Neural-network predictions for possibly hypothetical materials (not simulated directly).

Q: What does ML-r2SCAN with hybrid band edges give for a GaN channel with an a-Ta2Si2O9 dielectric (remark: a learned potential made the glass; this method failed a lab check)?
A: The electron barrier is 1.94 eV.

Task: estimate the ML-r2SCAN, quasi-harmonic to first order result for tetragonal In4RbAs3Te2 (space group P-4m2).
Answer: mean linear thermal expansion at 300 K by r2SCAN 9.1 10⁻⁶/K

Q: What does ML-r2SCAN meta-GGA give for the (001) facet of tetragonal InZn3Li4 (space group P-4m2)?
A: The work function is 3.27 eV.

Task: estimate the ML-DD-RSH-CAM with spin-orbit coupling result for tetragonal Np2BaK2S7 (space group I4/mmm).
Answer: estimated band gap 1.58 eV